Estimated by a model fitted to DFT

compound & method & remark & W$_{sep}$ [J/m²] \\
\hline
Ac$_2$O$_3$(0001) with a Pt$_2$Ge$_3$(100) overlayer & estimated r2SCAN+rVV10 & this method failed a lab check: work of separation & 1.22 \\